# Learned estimates of DFT results for real and hypothetical materials (not calculations)

formula  symmetry  method  hole mass [m_e]
C24H32CaN8O4S2  P-1  ML-r2SCAN+rVV10  13.2